Machine-learning estimates, not calculations

SiC (space group F-43m), I migration by the vacancy mechanism, 3C, on C's site, paired with a vacancy of C, charge +1 | surrogate HSE06 | hopping barrier for long-range diffusion 5.68 eV